{"formula": "P63/mmc Sr(10-10) on P4/mmm Ca3BN3(110)", "xc": "ML-r²SCAN+rVV10 with HSE06 band edges", "remark": "this method failed a lab check", "n-SBH [eV]": -0.07}